{"compound": "Na₂Bi₈Se₂₁Cl₃₂", "space_group": "P1", "method": "ML-r²SCAN+rVV10", "formation energy per atom [eV atom⁻¹]": -0.8}
{"compound": "tungsten(110) [Pm3̄n]/tantalum phosphide (001) [I4₁md] junction", "method": "ML-r²SCAN+rVV10", "remark": "this method failed a lab check", "work of separation [J/m^2]": 5.7}
{"compound": "Ca₀.₆Zr₀.₄O₁.₄ in contact with 4H-SiC", "method": "ML-r²SCAN with hybrid band edges", "remark": "a learned potential made the glass; this method failed a lab check", "conduction band offset (barrier for electrons) [eV]": 0.0}
{"compound": "cadmium(0001)/ML tin monosulfide", "method": "ML-r²SCAN+rVV10", "unrelaxed work of adhesion [J/m^2]": 0.5}
{"compound": "amorphous Zr1O1.22N0.52 on monolayer MoS2", "method": "ML-r²SCAN with hybrid band edges", "remark": "a learned potential made the glass; this method failed a lab check", "conduction band offset (barrier for electrons) [eV]": 1.5}
{"compound": "Na₄Sr₂SiP₄", "space_group": "Cc", "system": "at T = 300 K", "method": "ML-r2SCAN meta-GGA", "isotopically pure lattice thermal conductivity [W/mK]": 1.3}
{"compound": "PbSe₂ (lead diselenide)", "space_group": "P3̄m1", "method": "ML-rev-vdW-DF2", "formation energy per atom [eV atom⁻¹]": -0.1}
{"compound": "CaW2Al4", "space_group": "I4/mmm", "method": "ML-r2SCAN meta-GGA", "free-carrier plasma frequency [eV]": 3.8}
{"compound": "(101̄0)-oriented Zr₅MnBi₃ surface", "space_group": "P6̄2m", "method": "ML-r2SCAN meta-GGA", "surface formation energy [J/m^2]": 0.9}
{"compound": "NiPtP₄", "space_group": "P2₁/c", "method": "ML-r²SCAN+rVV10", "average electron effective mass [m₀]": 0.4}
{"compound": "a-Ge–Ti–La–Ta–O (18.7 at.% Ge, 8.7 at.% Ti, 3 at.% La, 3 at.% Ta and 66.7 at.% O)", "method": "ML-r²SCAN+rVV10", "remark": "a learned potential made the glass", "formation energy per atom (E_form) [eV atom⁻¹]": -2.4}
{"compound": "crystalline technetium carbide/hafnium silicate interface, with 2 interfacial O atoms per nm²", "method": "ML-r2SCAN meta-GGA", "remark": "a learned potential made the glass", "unrelaxed W_sep [J/m^2]": 1.5}
{"compound": "YPtGa", "space_group": "Pnma", "method": "ML-r2SCAN meta-GGA", "estimated Eg [eV]": 0.0}
{"compound": "BaCa₂Ag₄", "space_group": "Immm", "system": "diffusion of interstitial Ag, path: the easiest", "method": "ML-r²SCAN on a learned potential's paths", "migration energy ΔEm [eV]": 0.2}
{"compound": "La₂WS₆", "space_group": "C2/m", "system": "Nb(W) defect", "method": "ML-r²SCAN+rVV10 with HSE06 band edges", "remark": "further charges may be stable", "(0/+) donor level above the valence band [eV]": 0.3}
{"compound": "CuTa", "space_group": "P4/nmm", "method": "ML-r2SCAN meta-GGA", "K0 [GPa]": 190}
{"compound": "a-PSeS (atomic ratio P:Se:S = 56:39:5)", "method": "an ML model of a learned potential", "density [g/cm^3]": 3.4}
{"compound": "NaCaYH₆", "space_group": "P6̄", "method": "ML-r2SCAN meta-GGA", "average electron effective mass [m₀]": 1.2}
{"compound": "a-Sr–Ga–O–N (25.2 at.% Sr, 20.6 at.% Ga, 50.4 at.% O and 3.8 at.% N)", "method": "ML-HSE06 hybrid DFT", "remark": "a learned potential made the glass", "estimated Eg including tail states [eV]": 3.7}
{"compound": "interface of potassium tantalate with Ba₀.₅Ca₀.₅Sn₀.₇₅Ti₀.₂₅O₃ on a (001) Sr₀.₅Pb₀.₅Zr₀.₅Ti₀.₅O₃ substrate", "method": "an ML model of a dielectric-dependent hybrid+SOC", "remark": "this method failed a lab check", "valence band offset ΔEv (positive if lower in Ba₀.₅Ca₀.₅Sn₀.₇₅Ti₀.₂₅O₃) [eV]": 0.4}
{"compound": "(11̄0)-oriented K₂Ba₁₀Hf₁₀TaNbO₃₆ surface", "space_group": "P1̄", "method": "ML-r2SCAN meta-GGA", "surface formation energy [J/m^2]": 1.2}
{"compound": "interface between europium disilicide and beryllium telluride (110)", "method": "ML-r²SCAN with HSE06 band edges", "remark": "this method failed a lab check", "n-type barrier height [eV]": 1.6}
{"compound": "amorphous Si91Y9 oxynitride with 37% N", "method": "ML-r2SCAN meta-GGA", "remark": "a learned potential made the glass", "static relative permittivity εr": 6.7}
{"compound": "Ba₂TaN₃", "space_group": "Cmc2₁", "system": "Ba(N) defect", "method": "ML-HSE06 hybrid DFT", "remark": "further charges may be stable", "(0/+) donor level above the valence band [eV]": 2.2}